Properties predicted by machine learning for possibly hypothetical materials (not calculations).

MgY2S4 in Fd-3m | ML-r2SCAN, quasi-harmonic to first order | r²SCAN orientation-averaged coefficient of linear thermal expansion at 300 K: 7.2 ppm/K